According to ML-r2SCAN+rVV10 with HSE06 band edges, 1L MoSi2N4 supported on TaS2 (remark: this method failed a lab check) has a φ_Bn of 1.99 eV.
At the ML-r2SCAN+rVV10 with HSE06 band edges level, monolayer InSe on Re(0001) (remark: this method failed a lab check) shows a φ_Bn of 0.68 eV.
According to ML-r2SCAN+rVV10 with HSE06 band edges, 1L Sb2Te3 supported on Ni (100) (remark: this method failed a lab check) has a φ_Bn of -0.18 eV.
According to ML-r2SCAN+rVV10 with HSE06 band edges, 1L Bi2Te3 supported on HfSiS (remark: this method failed a lab check) has a φ_Bn of -0.31 eV.
At the ML-r2SCAN+rVV10 with HSE06 band edges level, 1L BiOI supported on Tl (0001) (remark: this method failed a lab check) shows a φ_Bn of -0.57 eV.
At the ML-r2SCAN+rVV10 with HSE06 band edges level, 1L SnS2 supported on Zn (10-10) (remark: this method failed a lab check) shows a φ_Bn of 0.18 eV.
According to ML-r2SCAN+rVV10 with HSE06 band edges, 1L GaSe supported on Ti3C2Cl2 (remark: this method failed a lab check) has a φ_Bn of 1.24 eV.
At the ML-r2SCAN+rVV10 with HSE06 band edges level, 1L WSSe (Se side down) supported on Rh (111) (remark: this method failed a lab check) shows a φ_Bn of 1.14 eV.
At the ML-r2SCAN+rVV10 with HSE06 band edges level, 1L PdS2 supported on Cu (110) (remark: this method failed a lab check) shows a φ_Bn of 0.57 eV.
At the ML-r2SCAN+rVV10 with HSE06 band edges level, monolayer WSSe (Se side down) on Pd(110) (remark: this method failed a lab check) shows a φ_Bn of 1.23 eV.
At the ML-r2SCAN+rVV10 with HSE06 band edges level, 1L BiOBr supported on PdBi2 (remark: this method failed a lab check) shows a φ_Bn of -0.44 eV.
At the ML-r2SCAN+rVV10 with HSE06 band edges level, 1L MoSSe (Se side down) supported on Mo (110) (remark: this method failed a lab check) shows a φ_Bn of 0.88 eV.